Surrogate-model predictions

compound & functional & remark & result \\
\hline
Pd$_3$Sn (100) (Pm$\bar{3}$m) on a PdTe (10$\bar{1}$0) (P6$_3$/mmc) substrate & estimated r²SCAN+rVV10 & - & work of interfacial separation 2.2 J m⁻² \\
TaRu (111) (P4/mmm) on a NiSi$_2$ (110) (Fm$\bar{3}$m) substrate & estimated r²SCAN+rVV10 & - & work of interfacial separation 4 J m⁻² \\
Ti$_2$N (110) (P4$_2$/mnm) on a LaGa$_2$ (0001) (P6/mmm) substrate & estimated r²SCAN+rVV10 & - & work of interfacial separation 3.3 J m⁻² \\
SiB$_3$ (010) (Imma) on a Zn$_2$SnO$_4$ (010) (Imma) [spinel (110)] substrate & estimated r²SCAN+rVV10 & - & work of interfacial separation 4.1 J m⁻² \\
Im-3m Ta(110) on Pmmn RuB2(001) & estimated r²SCAN+rVV10 & - & work of interfacial separation 4.6 J m⁻² \\
Bi$_2$Ru$_2$O$_7$ (100) (Fd$\bar{3}$m) on an IrF$_3$ (10$\bar{1}$4) (R$\bar{3}$c) substrate & estimated r²SCAN+rVV10 & this method failed a lab check: work of separation & work of interfacial separation 2.1 J m⁻² \\
Pb (001) on Ta-terminated Ta$_2$N (0001) & estimated r²SCAN+rVV10 & this method has passed no lab check, and failed one on pairs that react & work of separation (WoS) 2.6 J m⁻² \\
P21212 Pd7Se4(010) on F-43m TiPtGe(110) & estimated r²SCAN+rVV10 & this method failed a lab check: work of separation & work of interfacial separation 2.8 J m⁻² \\
Pnma ZrPtGe(100) on F-43m InSb(110) & estimated r²SCAN+rVV10 & this method failed a lab check: work of separation & work of interfacial separation 2.1 J m⁻² \\
P2/c ScNbO4(110) on P2/c ScTaO4(110) & estimated r²SCAN+rVV10 & - & work of interfacial separation 2.9 J m⁻² \\
Pd$_{16}$S$_7$ (110) (I$\bar{4}$3m) on a SiTe$_2$ (01$\bar{1}$1) (P$\bar{3}$m1) substrate & estimated r²SCAN+rVV10 & - & work of interfacial separation 1.9 J m⁻² \\
Fddd TiSi2(001) on P4/mmm TiAl(101) & estimated r²SCAN+rVV10 & - & work of interfacial separation 3.9 J m⁻² \\
BaNb$_4$O$_6$ (100) (P4/mmm) on a RbLuSe$_2$ (10$\bar{1}$1) (R$\bar{3}$m) substrate & estimated r²SCAN+rVV10 & this method failed a lab check: work of separation & work of interfacial separation 1.1 J m⁻² \\
Fe (110) (Im$\bar{3}$m) on a BaNb$_4$O$_6$ (100) (P4/mmm) substrate & estimated r²SCAN+rVV10 & - & work of interfacial separation 3.5 J m⁻² \\
CuAl$_2$ (110) (I4/mcm) on a Nb$_4$N$_5$ (100) (I4/m) substrate & estimated r²SCAN+rVV10 & - & work of interfacial separation 2.2 J m⁻² \\
BaAg$_2$ (011) (Imma) on a MoB$_2$ (01$\bar{1}$2) (R$\bar{3}$m) substrate & estimated r²SCAN+rVV10 & - & work of interfacial separation 1.9 J m⁻² \\
Re (0001) on WSi$_2$ (001) & estimated r²SCAN+rVV10 & this method has passed no lab check, and failed one on pairs that react & work of separation (WoS) 4.7 J m⁻² \\
P-62m TaN(11-20) on I4/mmm TiAl3(101) & estimated r²SCAN+rVV10 & - & work of interfacial separation 3.3 J m⁻² \\
Na (110) (Im$\bar{3}$m) on a MgF$_2$ (110) (P4$_2$/mnm) substrate & estimated r²SCAN+rVV10 & this method failed a lab check: work of separation & work of interfacial separation 0.6 J m⁻² \\
Cu$_3$NbSe$_4$ (110) (P$\bar{4}$3m) on a NaCl (110) (Fm$\bar{3}$m) substrate & estimated r²SCAN+rVV10 & - & work of interfacial separation 0.6 J m⁻² \\
Mg (0001) on layered boron nitride-structured BN (0001) & estimated r²SCAN+rVV10 & this method failed its lab check & work of separation (WoS) 0.2 J m⁻² \\
Pm-3m YZn(110) on P63/mmc NiSb(0001) & estimated r²SCAN+rVV10 & - & work of interfacial separation 3.3 J m⁻² \\
Cu$_3$Au (100) (Pm$\bar{3}$m) on a Cu$_2$ZnSnS$_4$ (001) (I$\bar{4}$) substrate & estimated r²SCAN+rVV10 & this method failed a lab check: work of separation & work of interfacial separation 1.7 J m⁻² \\
Cmcm ZrTe5(010) on Fd-3m Si(111) & estimated r²SCAN+rVV10 & this method failed a lab check: work of separation & work of interfacial separation 0.9 J m⁻² \\
Pm-3m Ti3AlN(110) on Im-3m V(110) & estimated r²SCAN+rVV10 & - & work of interfacial separation 4.4 J m⁻² \\
V$_3$Sn (111) (Pm$\bar{3}$n) on a Mo$_2$C (101) (Pbcn) substrate & estimated r²SCAN+rVV10 & - & work of interfacial separation 5.3 J m⁻² \\
HfPdSn (100) (F$\bar{4}$3m) on a ZrSiO$_4$ (100) (I4$_1$/amd) substrate & estimated r²SCAN+rVV10 & - & work of interfacial separation 1.4 J m⁻² \\
Fm-3m Co2MnSi(211) on I4/mmm La2BiO2(103) & estimated r²SCAN+rVV10 & - & work of interfacial separation 1.8 J m⁻² \\
P21212 Pd7Se4(010) on C2/c Ta2O5(100) & estimated r²SCAN+rVV10 & this method failed a lab check: work of separation & work of interfacial separation 0.7 J m⁻² \\
Fe$_4$N (111) (Pm$\bar{3}$m) on a Nb (111) (Im$\bar{3}$m) substrate & estimated r²SCAN+rVV10 & - & work of interfacial separation 4.4 J m⁻² \\
Pm-3m HfRu(110) on I4/mmm WSi2(001) & estimated r²SCAN+rVV10 & - & work of interfacial separation 4.4 J m⁻² \\
Ir (100) (Fm$\bar{3}$m) on a Ti$_5$Si$_3$ (10$\bar{1}$0) (P6$_3$/mcm) substrate & estimated r²SCAN+rVV10 & - & work of interfacial separation 6.1 J m⁻² \\